About these data: all values are estimated by a machine-learned model of the named method and are neither calculated nor measured. Some random noise has been added.

System: one Zn atom in an interstitial position trapped by the NV cluster in Si; functional: ML-predicted HSE06; interstitial binding energy (relative to the existing neutral cluster and a distant neutral interstitial, positive if bound): about 4.6 eV.
Checked the ML-predicted r2SCAN interfacial work of separation for Pd(001) in contact with delafossite-type PtCoO2(01-12) across an interface containing N at a coverage of 0.89 ML (remark: not checked against measurements) and got about 0.1 J/m2.
Property: binding energy (drop in energy from two distant neutral defects to one neutral pair); system: S occupying one O site and C on the Zr sublattice on neighbouring sites in ZrSiO4 (I41/amd); ML-predicted HSE06 value: about 2.1 eV.
For a system consisting of the nearest-neighbour configuration of one Zn atom in place of a host Ge atom and a single Zr atom replacing Si in SiGe (F-43m), the ML-predicted HSE06 binding energy (cost of moving the two defects far apart, all species neutral) is about 0.65 eV.
